Surrogate-model predictions for materials that may not exist (not calculations):

[ML-r2SCAN+rVV10] amorphous Co66B34 oxide (remark: a learned potential made the glass): modulus of elasticity in tension = 82 GPa
[ML-DFT (r2SCAN)] Rh8Ir(110) slab (space group I4/mmm): E_vac − EF = 4.93 eV
[ML-hybrid DFT (HSE06)] BaTe2F10 (space group C2/c), interstitial F (remark: further charges may be stable): transition level ε(0/+) measured from the VBM = 2.13 eV
[ML-hybrid DFT (HSE06)] VWReS6 (space group I4/m), (130) surface, from the bulk band edges: ionisation energy = 5.68 eV
[ML-DFT (r2SCAN)] Au2Pt6Pd2SnY3 (space group Fm-3m), Au_Pt–Pt_Au double antisite, charge: 0: close anti-site pair energy = 0.03 eV
[ML-DFT (r2SCAN)] YGa2 (space group P63/mmc), (20-23) surface: surface energy = 1.25 J m-2
[ML-DFT (r2SCAN)] Nb6Co4Pt3Rh2 (space group I4/mcm): modulus of rigidity = 82 GPa
[ML-r2SCAN with hybrid band edges] amorphous Dy0.6Zr0.4O1.7 on GaN (remark: a learned potential made the glass; this method failed a lab check; 4f levels left out): CBO (insulator relative to the semiconductor) = 1.48 eV
[ML-DFT (r2SCAN)] PtZnCa2O6(010) slab (space group P2_1/c): E_vac − EF = 5.94 eV
[ML-r2SCAN+rVV10] LaHfAlScOx glass (La:Hf:Al:Sc = 36:35:22:7) (remark: a learned potential made the glass): modulus of elasticity in tension = 110 GPa
[ML-hybrid DFT (HSE06)] Ge–As–S glass (33 at.% Ge, 26 at.% As and 41 at.% S) (remark: a learned potential made the glass): estimated Eg excluding tail states = 2.04 eV
[ML-DFT (r2SCAN)] Hf2La2O7 (space group Fd-3m): ε∞ (r2SCAN) = 4.32